formula	symmetry	system	method	remark	result
IrSi/AlGaN2 (000-1) interface	-	-	ML-r2SCAN with HSE06 band edges	this method failed a lab check	Schottky barrier to the conduction band 1.57 eV
VIn2FeO6	Pca2_1, no. 29	-	ML-r2SCAN+U	-	hole mass 9.2 m0
Fe5As4	I4/m	(001) surface	ML-DFT-r2SCAN	-	r2SCAN-calculated adsorption energy E_ads for NH3 -0.79 eV
Li5Ce5B48	P4mm	-	ML-DFT-r2SCAN	-	estimated band gap Eg 0.00 eV